Surrogate-model predictions for known or invented materials

compound	symmetry	method	refr. index
tetragonal BeCl₂	I4̄2d, #122	ML-r2SCAN and r2SCAN+rVV10	1.65
rhombohedral As₂Te₃	R3̄m, #166	ML-r2SCAN and r2SCAN+rVV10	5.5
monoclinic Ac₃As₂F₃	C2/m, #12	ML-r2SCANh, of the electrons alone, at long wavelengths	2.6
rhombohedral BaAl₂Se₂S₂	R3̄m, #166	ML-hybrid DFT (HSE06)	2.1
triclinic MgVH₆	P1̄, #2	ML-hybrid DFT (HSE06)	2.3
tetragonal CuCd(SeO₃)₂	P4̄2m, #111	ML-r2SCANh, of the electrons alone, at long wavelengths	1.8
orthorhombic Ti₂CoNiO₆	Pmm2, #25	ML-hybrid DFT (HSE06)	2.3
tetragonal ordered Zn₀.₂₅Cd₀.₇₅S	P4̄m2, #115	ML-hybrid DFT (HSE06)	2.3
cubic CsSrF₃	Pm3̄m, #221	ML-hybrid DFT (HSE06)	1.45
monoclinic Ag(BF₄)₂	C2/m, #12	ML-hybrid DFT (HSE06)	1.49
MgGa6Hg3Te7Se6	Pm	ML-hybrid DFT (HSE06)	2.8
Zn2Si2SbP3	C2	ML-r2SCAN and r2SCAN+rVV10	3.3
rhombohedral Cd₂MgWO₆	R3, #146	ML-HSE06, of the electrons alone, at long wavelengths	2.1
orthorhombic ZnNiF₄	Cmc2₁, #36	ML-DFT (r2SCAN)	1.56
Cs2Zn2AgH12Ir	Ima2	ML-hybrid DFT (HSE06)	1.8
orthorhombic BeSi₅B₂As₄	Pmc2₁, #26	ML-DFT (r2SCAN)	3.3